However they are worded, all statements below give machine-learned estimates of the named method's results, not calculations or measurements. Some random noise has been added.

Within surrogate HSE06, the binding energy (cost of moving the two defects far apart, all species neutral) for a complex of W substituting for Ge and one Zn atom in an interstitial position at nearest-neighbour separation in Ge (Fd-3m) comes to about 1.64 eV.
Estimated interfacial work of separation for the Ta(110)-on-baddeleyite-type HfO2(-111) interface carrying 8.0 atoms/nm² of B (remark: this method failed a lab check: a work of adhesion's change between two substrates) (surrogate r2SCAN+rVV10): 1.55 J/m².
System: Fe at a site normally held by Zn with a vacancy on the O sublattice as its nearest neighbour in ZnO; functional: surrogate HSE06; neutral-pair binding energy: about 0.6 eV.
Q: What is the surrogate HSE06 defect-pair binding energy (all species neutral, positive for attraction) for F occupying one S site adjacent to a single Hf interstitial in MoS2 (P63/mmc)? A: 1.5 eV.
Entry for one S atom in an interstitial position at the Sc/Si(001) interface (remark: an idealized interface): surrogate r2SCAN segregation energy (minimum dopant energy over interface sites minus its energy within the semiconductor) = about -6.0 eV.
According to surrogate HSE06, the neutral-pair binding energy for one Ti atom in place of a host Mo atom directly beside the Na-on-Mo substitution in monolayer MoSe2 equals about 1.04 eV.
The segregation energy (best interface site versus semiconductor bulk, negative values favour pile-up) for amorphous CaO on Si(001) with a single Nb interstitial at the interface (remark: an idealized interface; a learned potential made the glass), according to surrogate r2SCAN, is 0.3 eV.
